Compound; Symmetry; System; Functional; Remark; Result
NaSbO3/SrHf0.25Ti0.75O3 (substrate: KNbO3(001)); -; -; an ML model of a dielectric-dependent hybrid+SOC; this method failed a lab check; valence-band edge of NaSbO3 above that of SrHf0.25Ti0.75O3 -0.66 eV
BaHgSe2; P21/c; -; ML-r2SCAN+rVV10; -; modulus of rigidity 14.4 GPa
BaRh deposited on a-ZrO2; -; -; ML-r2SCAN meta-GGA; "a learned potential made the glass; this method failed a lab check"; effective work function 3.55 eV
Pnnm CuSe2(010)/I41/amd TiO2(101) stack; -; -; ML-r2SCAN+rVV10 with HSE06 band edges; this method failed a lab check; ΦBn 0.61 eV
BaCe2O4(131) surface; Cmcm; -; ML-r2SCAN meta-GGA; -; work function φ 2.16 eV
sodium calcium orthosilicate; P213; -; ML-r2SCAN meta-GGA; without LO-TO splitting; highest phonon wavenumber at q = 0 (without LO–TO splitting) 973 cm^-1
amorphous Fe80Si20 oxide; -; -; ML-r2SCAN meta-GGA; a learned potential made the glass; static dielectric constant 11.6
TlAgZn14S16; P-4m2; -; ML-r2SCAN meta-GGA; -; predicted bandgap 1.09 eV
largely disordered Tl3Ru on amorphous HfO2 with 2 O/nm² between them; -; -; ML-r2SCAN meta-GGA; a learned potential made the glass; rigid work of separation 1.38 J m⁻²
AlSb/Zn0.375Cd0.1875Mg0.4375Se (substrate: GaSb(001)); -; -; ML-HSE06+SOC; this method failed a lab check; conduction-band edge of Zn0.375Cd0.1875Mg0.4375Se above that of AlSb -0.73 eV
Li6Mg3CrGe2O12; P1; -; ML-r2SCAN+U; -; predicted bandgap 2.45 eV
CaY2Se2S2(001) surface; Pnma; -; ML-r2SCAN+rVV10; -; IP 6.03 eV
Al3Sc(111) on top of berlinite-structured GaPO4(01−12); -; -; ML-r2SCAN+rVV10 with HSE06 band edges; -; ΦBn 2.03 eV
Ag2ZnSiSe4; I222; -; ML-r2SCAN meta-GGA; -; bulk elastic modulus 51.2 GPa
ZrTe2/1L-ZrS3 contact; -; -; ML-r2SCAN+rVV10 with HSE06 band edges; this method failed a lab check; ΦBn 0.36 eV
Pt3Sn(111) on top of rock salt-structured LiF(001); -; -; ML-r2SCAN+rVV10 with HSE06 band edges; -; ΦBn 6.44 eV
Ta2W2Re; I4/mmm; -; ML-r2SCAN meta-GGA; -; intraband plasma frequency 5.50 eV
Sc2Fe2GePS7(100) surface; I4/mmm; -; ML-r2SCAN+rVV10; -; IP 5.30 eV
Be3Ta deposited on a-Al2O3; -; -; ML-r2SCAN meta-GGA; a learned potential made the glass; rigid work of separation 2.79 J m⁻²
MgS0.125Se0.875/Ge (substrate: Si0.25Ge0.75(001)); -; -; ML-HSE06+SOC; this method failed a lab check; conduction-band edge of Ge above that of MgS0.125Se0.875 -0.30 eV
gold; -; dilute limit of Cu doping; ML-r2SCAN meta-GGA; -; solution energy relative to the elemental solute 0.02 eV
CaMn2YBi2; P-3m1; -; ML-HSE06 hybrid DFT; -; predicted bandgap 0.00 eV
BaSmTa2O3N3; P1; (1-10) surface; ML-r2SCAN meta-GGA; -; surface energy σ 1.39 J m⁻²
YAsO3(11-1) surface; P21/m; -; ML-RPBE; -; energy of adsorption of OH (GGA-RPBE) 1.34 eV
L12 Ni3Ga(221) surface; -; -; ML-r2SCAN meta-GGA; -; work function φ 4.54 eV
Ti0.54C0.46 glass (ρ = 2.582 g/cm³); -; -; ML-r2SCAN meta-GGA; a learned potential made the glass; static dielectric constant 17.0
lutetium(III) oxide; P-3m1; point defect H_i, in the growth regime where the defect forms most readily; ML-r2SCAN with HSE06 band edges; further charges may be stable; formation energy (EF = Eg/2) 1.55 eV
La2TiN2(101) surface; C2/m; -; ML-r2SCAN meta-GGA; -; work function φ 2.47 eV
Pm-3m ThRh3(100) on top of Pnma Sb2Se3(100); -; -; ML-r2SCAN+rVV10; this method failed a lab check; interfacial work of separation 2.78 J m⁻²
Pm-3n Nb3Sn(100) on Pnma MoO3(100); -; -; ML-r2SCAN+rVV10 with HSE06 band edges; this method failed a lab check; ΦBn 0.19 eV
MgS0.375Te0.625/MgS0.3125Te0.6875 (substrate: MgS0.3125Te0.6875(001)); -; -; ML-HSE06+SOC; this method failed a lab check; conduction-band edge of MgS0.3125Te0.6875 above that of MgS0.375Te0.625 0.00 eV
NbVO4F2; P21/c; -; ML-r2SCAN meta-GGA; -; ε(0) 38.8